Predictions of a model fitted to DFT (not simulated directly):

potassium peroxide (111)/calcium pyrotantalate (110) was studied in ML-r²SCAN+rVV10 with HSE06 band edges, where its valence band discontinuity ΔE_v (positive if higher in KO) equals 0.55 eV.
Within ML-r²SCAN+rVV10 with HSE06 band edges, R-3 MgTiO3(01-12) on I-42d CuBSe2(110) is found to have a valence band discontinuity ΔE_v (positive if higher in MgTiO3) of -3.26 eV.
copper zinc silicon sulfide (110)/aluminum fluoride (01-12) was studied in ML-r²SCAN+rVV10 with HSE06 band edges, where its valence band discontinuity ΔE_v (positive if higher in Cu2ZnSiS4) equals 7.01 eV.
Within ML-r²SCAN+rVV10 with HSE06 band edges, P41212 MgAs4(101) on Fm-3m MgO(100) is found to have a valence band discontinuity ΔE_v (positive if higher in MgAs4) of 2.64 eV.
Within ML-r²SCAN+rVV10 with HSE06 band edges, scandium nitride (100)/indium monoselenide (0001) [P63/mmc] is found to have a valence band discontinuity ΔE_v (positive if higher in ScN) of 1.21 eV.
lithium fluoride (100)/thallium hexachloroplatinate (100), coincidence cell 3 was studied in ML-r²SCAN+rVV10 with HSE06 band edges, where its valence band discontinuity ΔE_v (positive if higher in LiF) equals -2.74 eV.
rhodium(III) oxide (100)/YCuO2(11-20) was studied in ML-r²SCAN+rVV10 with HSE06 band edges, where its valence band discontinuity ΔE_v (positive if higher in Rh2O3) equals 0.05 eV.
Within ML-r²SCAN+rVV10 with HSE06 band edges, Pnma Ba3GeO(010) on P63/mmc MoSe2(0001) is found to have a valence band discontinuity ΔE_v (positive if higher in Ba3GeO) of 1.06 eV.
rhombohedral molybdenum disulfide (0001)/terbium nitride (100), coincidence cell 2 was studied in ML-r²SCAN+rVV10 with HSE06 band edges (remark: 4f levels left out), where its valence band discontinuity ΔE_v (positive if higher in MoS2) equals -0.71 eV.
strontium oxide (100)/CuRhO2(11-20) was studied in ML-r²SCAN+rVV10 with HSE06 band edges, where its valence band discontinuity ΔE_v (positive if higher in SrO) equals -1.23 eV.
Pnma GeS(001) on Fd-3m C(110), fit 3 was studied in ML-r²SCAN+rVV10 with HSE06 band edges, where its valence band discontinuity ΔE_v (positive if higher in GeS) equals 0.75 eV.
Within ML-r²SCAN+rVV10 with HSE06 band edges, rhombohedral lanthanum aluminate (0001)/lead sulfide (100), coincidence cell 2 is found to have a valence band discontinuity ΔE_v (positive if higher in LaAlO3) of -3.18 eV.
Fm-3m Cs2PbCl6(111) on F-43m GaAs(100), fit 2 was studied in ML-r²SCAN+rVV10 with HSE06 band edges, where its valence band discontinuity ΔE_v (positive if higher in Cs2PbCl6) equals -2.22 eV.
Within ML-r²SCAN+rVV10 with HSE06 band edges, silica(110) [I-42d]/yttrium borate (100), coincidence cell 2 is found to have a valence band discontinuity ΔE_v (positive if higher in SiO2) of -1.01 eV.
copper germanium sulfide (010)/zinc phosphide (100), coincidence cell 2 was studied in ML-r²SCAN+rVV10 with HSE06 band edges, where its valence band discontinuity ΔE_v (positive if higher in Cu2GeS3) equals -0.14 eV.
aluminum fluoride (01-12)/PZT 50/50 (110) [perovskite (100)] was studied in ML-r²SCAN+rVV10 with HSE06 band edges, where its valence band discontinuity ΔE_v (positive if higher in AlF3) equals -5.25 eV.
Within ML-r²SCAN+rVV10 with HSE06 band edges, BaCu2Se2(001)/BaSiN2(010) is found to have a valence band discontinuity ΔE_v (positive if higher in BaCu2Se2) of -0.12 eV.
Pm-3m SrTiO3(100) on P63/mmc BaAgSb(10-12), fit 2 was studied in ML-r²SCAN+rVV10 with HSE06 band edges, where its valence band discontinuity ΔE_v (positive if higher in SrTiO3) equals -3.52 eV.
Within ML-r²SCAN+rVV10 with HSE06 band edges, I-42m Zr3GeO8(001) on P21/m Zn3Mo2O9(10-2) is found to have a valence band discontinuity ΔE_v (positive if higher in Zr3GeO8) of -0.89 eV.
Within ML-r²SCAN+rVV10 with HSE06 band edges, P4mm BaTiO3(100) on P63/mmc BN(0001) is found to have a valence band discontinuity ΔE_v (positive if higher in BaTiO3) of -0.37 eV.
lead iodide (0001) [4H polytype]/magnesium antimonide (01-11), coincidence cell 4 was studied in ML-r²SCAN+rVV10 with HSE06 band edges, where its valence band discontinuity ΔE_v (positive if higher in PbI2) equals -2.69 eV.
Fdd2 PtF4(100) on P-3m1 La2O2S(0001) was studied in ML-r²SCAN+rVV10 with HSE06 band edges, where its valence band discontinuity ΔE_v (positive if higher in PtF4) equals -1.41 eV.
Within ML-r²SCAN+rVV10 with HSE06 band edges, Fddd Ag2SO4(001) on R-3c Al2O3(0001), fit 2 is found to have a valence band discontinuity ΔE_v (positive if higher in Ag2SO4) of 0.77 eV.
Mg3P2O8(011)/trigonal silica(01-11), coincidence cell 2 was studied in ML-r²SCAN+rVV10 with HSE06 band edges, where its valence band discontinuity ΔE_v (positive if higher in Mg3P2O8) equals 0.74 eV.